Machine-learning estimates for possibly hypothetical materials.

| Compound | Symmetry | Case | Method | Remark | Result |
|---|---|---|---|---|---|
| Bi in the Mo matrix (T = 800 K) | - | - | ML-r2SCAN | - | free energy of segregation to grain boundaries -1.61 eV |
| Sc5V3B2Pt24 | P4/mmm | - | ML-r2SCAN | - | formation energy -0.86 eV per atom |
| monolayer Bi2Te3 on Pd(111) | - | - | ML-r²SCAN+rVV10 | - | unrelaxed work of separation 1.86 J/m² |
| ML BiOBr in contact with TaN (110) | - | - | ML-r²SCAN+rVV10 with HSE06 band edges | this method failed a lab check | electron barrier -0.52 eV |
| Ga5Mn | P4/mmm | (110) surface | ML-r2SCAN | - | work function 4.24 eV |
| Zr3B3N | R-3m | - | ML-PBEsol | - | shear modulus 174 GPa |
| a-SiO2/(Ba,Po)Ox/a-HfO2 (Ba:Po = 75:25 in the interlayer) | - | - | ML-r2SCAN | a learned potential made the glass; this method failed a lab check; the HfO2 is largely crystalline | threshold shift -1.342 V |
| melt-quenched amorphous Si0.56Al0.33Ti0.11O1.08N0.51 | - | - | ML-r2SCAN | a learned potential made the glass | estimated gap with tail states 2.11 eV |
| Co11Zr3B4 | P6/mmm | - | ML-r²SCAN, quasi-harmonic to first order | - | mean linear thermal expansion at 300 K by r2SCAN 9.0 10⁻⁶/K |
| Cu (111) bonded to rutile-type TiO2 (101) | - | - | ML-r²SCAN+rVV10 with HSE06 band edges | - | electron barrier 0.42 eV |
| Co3GaAlLi3SiO10(0001) | R3c | from the bulk band edges | ML-HSE06 | - | ionization potential 5.85 eV |
| GaAs0.25P0.75/In0.8125Al0.1875As on InAs(001) | - | - | ML-HSE06+SOC | this method failed a lab check | electron barrier from the first layer into the second -0.11 eV |